Estimates for ideal, clean interfaces

ML-predicted r2SCAN+rVV10 predicts that a Hf(0001) [P6₃/mmc]/Na₂S₅(110) [Pnma] junction (remark: this method failed a lab check: work of separation) has a work of separation of 3.87 J/m².

ML-predicted r2SCAN+rVV10 gives a VN(100) [Fm-3m]/Nd₂O₂S(0001) [P-3m1] junction (remark: this method failed a lab check: work of separation) a work of separation of 1.01 J/m².

ML-predicted r2SCAN+rVV10 gives a Ba₄Sb₂O(101) [I4/mmm]/IrF₃(01-12) [R-3c] junction a work of separation of 1.89 J/m².

ML-predicted r2SCAN+rVV10 gives an Ag₂F(01-11) [P-3m1]/Co(10-10) [P6₃/mmc] junction a work of separation of 1.94 J/m².

ML-predicted r2SCAN+rVV10 gives a ZnCr₂O₄(110) [Fd-3m]/BaMgF₄(010) [Cmc2₁] junction a work of separation of 0.89 J/m².

ML-predicted r2SCAN+rVV10 gives a Hf₃Si₂(110) [P4/mbm]/B₁₃C₂(0001) [R-3m] junction a work of separation of 4.92 J/m².

ML-predicted r2SCAN+rVV10 gives a Mg₂Ge(110) [Fm-3m]/LaFeO₃(100) [Pnma] junction a work of separation of 1.66 J/m².

ML-predicted r2SCAN+rVV10 gives F-43m ZnS(100) on R-3m BaTiF6(01-12) a work of separation of 0.36 J/m².

ML-predicted r2SCAN+rVV10 gives a Xe(111) [Fm-3m]/WSe₂(0001) [P6₃/mmc] junction a work of separation of 0.16 J/m².

ML-predicted r2SCAN+rVV10 gives a NdSe(100) [Fm-3m]/Ta₂N(11-2-1) [P-31m] junction a work of separation of 1.93 J/m².

ML-predicted r2SCAN+rVV10 predicts that a K₂SnCl₆(100) [Fm-3m]/CaSO₄(010) [Cmcm] junction has a work of separation of 0.4 J/m².

ML-predicted r2SCAN+rVV10 predicts that a MnGa(001) [P4/mmm]/IrO₂(110) [P4₂/mnm] junction has a work of separation of 4.23 J/m².

ML-predicted r2SCAN+rVV10 predicts that an IrO₂(110) [P4₂/mnm]/Ga(001) [Cmce] junction has a work of separation of 2.29 J/m².

ML-predicted r2SCAN+rVV10 gives P4/mbm V3B2(100) on Fm-3m Rh(110) a work of separation of 6.2 J/m².

ML-predicted r2SCAN+rVV10 predicts that an Au(110) [Fm-3m]/ZrRh₃(110) [Pm-3m] junction has a work of separation of 4.24 J/m².

ML-predicted r2SCAN+rVV10 predicts that a CoSn(0001) [P6/mmm]/CdF₂(110) [Fm-3m] junction (remark: this method failed a lab check: work of separation) has a work of separation of 0.97 J/m².

ML-predicted r2SCAN+rVV10 gives R32 Ni3Se2(01-12) on Pm-3m Ni3Ge(110) a work of separation of 2.42 J/m².

ML-predicted r2SCAN+rVV10 predicts that a Ta₂C(01-11) [P-3m1]/ScPt₃(100) [Pm-3m] junction has a work of separation of 4.8 J/m².

ML-predicted r2SCAN+rVV10 gives a C(0001) [P6₃/mmc]/Co(100) [Fm-3m] junction a work of separation of 0.68 J/m².

ML-predicted r2SCAN+rVV10 gives a HoRh(110) [Pm-3m]/Dy(0001) [P6₃/mmc] junction a work of separation of 2.44 J/m².

ML-predicted r2SCAN+rVV10 predicts that P63/mmc Er(10-11) on P6/mmm HfB2(0001) has a work of separation of 4.72 J/m².

ML-predicted r2SCAN+rVV10 gives the In(101)/IrSi(011) (MnP structure) interface (remark: this method has passed no lab check, and failed one on pairs that react) a work of separation of 1.87 J/m².

ML-predicted r2SCAN+rVV10 predicts that a RbYS₂(0001) [R-3m]/Na₂O(111) [Fm-3m] junction has a work of separation of 0.27 J/m².

ML-predicted r2SCAN+rVV10 gives a SrNbO₃(010) [Pnma]/Pb(111) [Fm-3m] junction a work of separation of 0.99 J/m².